Machine-learning estimates, not calculations

When Fm-3m Ac(111) on P-421c Pd4S(110) is calculated with surrogate r²SCAN+rVV10, the work of separation W$_{sep}$ is 3.81 J/m².
When hexagonal BN(0001) with a trigonal BaMg$_{2}$P$_{2}$(0001) overlayer is calculated with surrogate r²SCAN+rVV10, the work of separation W$_{sep}$ is 0.3 J/m².
When tetragonal MnO$_{2}$(100) with a rock-salt NbN(100) overlayer is calculated with surrogate r²SCAN+rVV10 (remark: this method failed a lab check: work of separation), the work of separation W$_{sep}$ is 2.47 J/m².
We ran surrogate r²SCAN+rVV10 on P21/m ZrTe3(001) on P4/mmm CoPt(001) and found that its work of separation W$_{sep}$ is 1.86 J/m².
When P63/mmc Co(0001) on Fm-3m InTe(110) is calculated with surrogate r²SCAN+rVV10, the work of separation W$_{sep}$ is 1.87 J/m².
When Pm-3m Ti3AlN(100) on P4/mmm TiAl(101) is calculated with surrogate r²SCAN+rVV10, the work of separation W$_{sep}$ is 3.13 J/m².
When cubic ZrRu(110) with a cubic PtSn$_{2}$(111) overlayer is calculated with surrogate r²SCAN+rVV10, the work of separation W$_{sep}$ is 2.44 J/m².
When Pm-3m YbHg(100) on Ia-3 Lu2O3(100) is calculated with surrogate r²SCAN+rVV10 (remark: this method failed a lab check: work of separation), the work of separation W$_{sep}$ is 1.58 J/m².
We ran surrogate r²SCAN+rVV10 on Re(0001) on ZrN(001) (rock salt structure) (remark: this method has passed no lab check, and failed one on pairs that react) and found that its work of separation W$_{sep}$ is 3.12 J/m².
When Ag(001) deposited on β-silicon nitride-structured Si$_{3}$N$_{4}$(0001) is calculated with surrogate r²SCAN+rVV10 (remark: this method failed its lab check), the work of separation W$_{sep}$ is 1.08 J/m².
When Zr(0001) deposited on ZrC(110) is calculated with surrogate r²SCAN+rVV10 (remark: this method has passed no lab check, and failed one on pairs that react), the work of separation W$_{sep}$ is 4.54 J/m².
When Fm-3m Pt(100) on P63/mmc CaIn2P2(10-12) is calculated with surrogate r²SCAN+rVV10 (remark: this method failed a lab check: work of separation), the work of separation W$_{sep}$ is 3.6 J/m².